These calculated values have been blurred a little, so none is exact.

Within approximate r2SCAN+rVV10 with HSE06 band edges, the n-SBH for HfO2(111) (Fm-3m) covered by NbP(101) (I41md) (remark: this method failed a lab check: a barrier's change between two metals on one substrate) comes to about 1.86 eV.
We consider Pm-3m ScRh3(100) on P42/nmc ZrO2(001) (remark: this method failed a lab check: a barrier's change between two metals on one substrate), for which the approximate r2SCAN+rVV10 with HSE06 band edges n-SBH is about 0.92 eV.
This section concerns P42/mnm CoGa3(111) on Immm CsS(010) (remark: this method failed a lab check: a barrier's change between two metals on one substrate), whose n-SBH in approximate r2SCAN+rVV10 with HSE06 band edges is about 2.63 eV.
With approximate r2SCAN with HSE06 band edges, the n-SBH for a Zr2Si/AlGaN2(0001) stack (remark: this method failed its lab check) is about 0.85 eV.
For F-43m NiMnSb(100) on Amm2 BaTiO3(100) (remark: this method failed a lab check: a barrier's change between two metals on one substrate), the n-SBH at the approximate r2SCAN+rVV10 with HSE06 band edges level of theory is 0.54 eV.
Note on the monolayer Bi2Se3/TiSe2 interface (remark: this method failed a lab check: a barrier's change between two contacts, against spectra): n-SBH with approximate r2SCAN+rVV10 with HSE06 band edges is 0.00 eV.
With approximate r2SCAN+rVV10 with HSE06 band edges, the n-SBH for a Bi(0001) coating on CaMoO4(001) (scheelite type) is about 0.12 eV.
